Estimates only: a machine-learned model predicted what each named method would give, and no value below is a calculation or measurement. Some random noise has been added.

Next is a vacancy of Al next to P on O's site in rhombohedral LaAlO3 (R-3c), where ML-predicted DFT-HSE06 puts the association energy for neutral defects (energy released on pairing) at about 5.0 eV.
Note that the ML-predicted DFT-HSE06 interstitial-to-cluster binding energy for Si containing Ag at an interstitial site attached to a single N3V defect (remark: all defects neutral) is about 3.1 eV.
For Mn on Si's site next to interstitial Al in zinc-blende SiGe (F-43m, an ordered alloy), we find the ML-predicted DFT-HSE06 pairing energy (neutral defects, energy released on pairing) to be 2.5 eV.
ML-predicted DFT-r2SCAN puts the interface segregation energy (referenced to the dopant inside the semiconductor, negative if the best interface site attracts it) for interstitial Ti at the interface of Zn on Si(110) (remark: an idealized interface) at -1.6 eV.
With the ML-predicted r2SCAN+rVV10 functional, the relaxed separation energy per unit area for the TiN(001)/SiC(110) (zinc blende structure) boundary decorated with 6.5e14 atoms/cm² of Cl (remark: this method failed its lab check) works out to 0.9 J/m2.
